Predictions of a model fitted to DFT for materials that may not exist

We ran ML-r2SCAN on the (11-23) surface of Sr13Bi6O4 (R-3) and found that its valence band maximum below the vacuum level is 3.0 eV.